Compound; Symmetry; Case; Method; Remark; Result
amorphous SiO2/HfO2 with an oxide layer of 75% Ac and 25% B; -; -; ML-r²SCAN; "a learned potential made the glass; this method failed a lab check; the HfO2 is largely crystalline"; change in threshold voltage -0.54 V
monolayer SnS2 in contact with TaSe2; -; -; ML-r2SCAN+rVV10 with HSE06 band edges; this method failed a lab check; Φ_Bn 0.7 eV
RbBa2O(OH); I4mm; -; ML-r²SCAN; -; CBM effective mass 0.8 m_e
Sr3Nd4O9; R3; (10-17) surface; ML-r²SCAN; -; surface energy σ 1.0 J/m2
C12H16AuNS; P-1; -; ML-r2SCAN+rVV10; -; CBM effective mass 4 m_e
silver tin fluoride (AgSnF6); P-1; -; ML-PBEsol+U; -; high-frequency dielectric constant 2.8
TaPt3/ZnO(0001) Schottky contact; -; -; ML-r2SCAN with HSE06 band edges; this method failed a lab check; Φ_Bn -0.6 eV
Cs8AgCu16V7Te32; P1; (010) face; ML-r2SCAN+rVV10; -; surface energy σ 0.2 J/m2